Values estimated by a neural network for possibly hypothetical materials.

ML-r2SCAN meta-GGA predicts that orthorhombic Fe₂PdPt in Cmmm, #65 has a plasma energy of 6.36 eV.
ML-r2SCAN meta-GGA gives trigonal Ti₄SiB₇ in P-3m1, #164 a plasma energy of 3.68 eV.
ML-r2SCAN meta-GGA predicts that rhombohedral Ba₆RhPd₂Ag in R3, #146 has a plasma energy of 1.85 eV.
ML-r2SCAN meta-GGA predicts that hexagonal La₃PrNi₄Ge₂As₂ in P-6m2, #187 has a plasma energy of 2.95 eV.
ML-r2SCAN meta-GGA gives tetragonal Ca₂Pd₆ZnB in P-4, #81 a plasma energy of 3.54 eV.
ML-r²SCAN+rVV10 predicts that monoclinic YZrTe₄ in P2/m, #10 has a plasma energy of 2.78 eV.
ML-r2SCAN meta-GGA predicts that Hf3Te2 in I4/mmm has a ħω_p (r²SCAN) of 3.00 eV.
ML-r2SCAN meta-GGA gives orthorhombic ScRhGa₂ in Cmcm, #63 a plasma energy of 4.86 eV.